Tb3Zr4AlBBr9 [P63/m] was studied in ML-r²SCAN+rVV10, where its formation energy equals -1.49 eV per atom. Within ML-r²SCAN+rVV10, YVO4(100) [I41/amd]/Cd2GeAs4(100) [Pnma] (remark: this method failed a lab check) is found to have a work of separation of 0.52 J/m². Na6CoS4 [P63mc] was studied in ML-DFT-r2SCAN (remark: without LO-TO splitting), where its highest zone-center phonon frequency equals 309 cm⁻¹. EuZrCuPd6 [P31m] was studied in ML-DFT-r2SCAN, where its predicted band gap equals 0.00 eV. Within ML-r²SCAN+U, Ca3YCrSi3O12 [Ia-3d] (at 300 K) is found to have an isotopically pure lattice thermal conductivity of 4.6 W/(m K). Within ML-r²SCAN+rVV10 with HSE06 band edges, Rh on the Pa site in Sr₂PaP₃ [C2/c] (in the growth environment that most promotes this defect) (remark: further charges may be stable) is found to have a formation energy with Fermi level in mid gap of 2.79 eV. the β-(AlxGa1−x)2O3 (x = 0.625)–β-(AlxGa1−x)2O3 (x = 0.375) heterointerface (substrate: β-Al1.25In0.5Ga0.25O3(−201)) was studied in an ML model of a dielectric-dependent hybrid + SOC (remark: this method failed a lab check), where its hole barrier from the first layer into the second equals -0.17 eV. Within ML-DFT-r2SCAN, Cr6N [R-3] is found to have a shear modulus of 104 GPa. Within ML-r²SCAN+rVV10, tungsten carbide-structured MoC(10−11) covered by NiAl(110) (remark: this method failed a lab check) is found to have a work of separation of 3.22 J/m². Zn2GeON2 [I-4m2] was studied in ML-DFT-r2SCAN, where its electronic permittivity by r2SCAN equals 5.20. Within ML-r²SCAN+rVV10, α-MoB-structured WB(112) covered by Ru(0001) (remark: this method failed a lab check) is found to have a work of separation of 4.99 J/m². Within ML-r²SCAN with HSE06 band edges, a MoRh3/α-Ga2O3(0001) stack (remark: this method failed a lab check) is found to have an electron barrier of 1.24 eV. TlGa2F7(100) [Immm] was studied in ML-r²SCAN+rVV10, where its surface energy equals 0.56 J/m². Ba2FeAl3O8 [P21] was studied in ML-r²SCAN+U (remark: without LO-TO splitting), where its highest zone-center phonon frequency equals 886 cm⁻¹. Within ML-DFT-r2SCAN, the Ta(Li) alloy at 500 K is found to have a free energy of segregation to grain boundaries of -0.89 eV. Within ML-DFT-r2SCAN, the (10-12) surface of Ti2Zn3Cd [P63/mmc] is found to have a work function of 4.05 eV.